Q: What does ML-r2SCAN give for orthorhombic TbSb4 (space group #74)?
A: The shear modulus is 25.0 GPa.

Task: estimate the ML-r2SCAN+rVV10 result for La3Bi5O8Cl4Br4 (space group Cmm2).
Answer: shear modulus 28.9 GPa

Q: What does ML-r2SCAN give for UH8C6O6 (space group P-1)?
A: The shear modulus is 8.9 GPa.

Task: estimate the ML-r2SCAN result for Zr6W (space group R-3).
Answer: shear modulus 33.7 GPa

Task: estimate the ML-r2SCAN result for monoclinic Sr5GdMg6Y12 (space group #11).
Answer: shear modulus 18.1 GPa

Q: What does ML-PBEsol give for orthorhombic Cu2Pd2Sb (space group #53)?
A: The shear modulus is 32.2 GPa.

Q: What does ML-r2SCAN give for orthorhombic La2HgCu3 (space group #62)?
A: The shear modulus is 17.9 GPa.

Q: What does ML-r2SCAN+D4 give for orthorhombic Sc2Pd2Al (space group #71)?
A: The shear modulus is 35.8 GPa.

Task: estimate the ML-r2SCAN+rVV10 result for monoclinic C13H12F3NO2 (space group #4).
Answer: shear modulus 5.4 GPa

Q: What does ML-r2SCAN give for tetragonal LaRu2Au3 (space group #123)?
A: The shear modulus is 40.8 GPa.

Task: estimate the ML-r2SCAN result for monoclinic Ga4Si18S41 (space group #4).
Answer: shear modulus 10.7 GPa

Q: What does ML-r2SCAN give for cubic TiPt6Al (space group #225)?
A: The shear modulus is 108 GPa.

Task: estimate the ML-r2SCAN result for orthorhombic Y8Si11 (space group #44).
Answer: shear modulus 63 GPa

Task: estimate the ML-r2SCAN+rVV10 result for tetragonal Gd2In3Sn3 (space group #99).
Answer: shear modulus 26.4 GPa

Task: estimate the ML-r2SCAN result for trigonal Ti2NiRh (space group #164).
Answer: shear modulus 43.0 GPa

Task: estimate the ML-r2SCAN result for rhombohedral Pd3SiSe6 (space group #146).
Answer: shear modulus 22.7 GPa